These calculated values have been blurred a little, so none is exact

o-HfO$_2$ [Pca2$_1$, orthorhombic], substitutional Mg on the Hf site paired with substitutional Al on the Hf site; approximate HSE06 (remark: the host may rearrange around Al_Hf–Mg_Hf(-1); the host may rearrange around Mg_Hf(0)); binding energy E$_b$ (isolated defects minus complex) for $\mathrm{Al_{Hf}}$′ + $\mathrm{Mg_{Hf}}^{×}$ -> ($\mathrm{Al_{Hf}}$-$\mathrm{Mg_{Hf}}$)′ 2.03 eV